Machine-learning estimates, not calculations

zinc-blende SiGe [F-43m], S substituting for Ge adjacent to the V_Ge defect, an ordered alloy; ML-HSE06; binding energy evaluated at mid-gap 1.66 eV
germanium, Li_Ge-F_i pair; surrogate HSE06; binding energy (positive if they attract) (Li_Ge(-1) + F_i(+1) → Li_Ge–F_i(0)) 1.68 eV